Neural-network predictions for real and hypothetical materials:

According to ML-r2SCAN+U, trigonal DyAlWO6 in #163 (calculated at 300 K) has a lattice thermal conductivity of 6.2 W/(m K).
At the ML-r2SCAN meta-GGA level, La2O2(CN2) in P-3m1 (at 300 K) shows a lattice thermal conductivity of 6.8 W/(m K).
At the ML-r2SCAN meta-GGA level, cubic Na10LaSn12 in #217 (calculated at 300 K) shows a lattice thermal conductivity of 0.57 W/(m K).
At the ML-r2SCAN+rVV10 level, monoclinic Rb2SiS3 in #12 (calculated at 300 K) shows a lattice thermal conductivity of 0.71 W/(m K).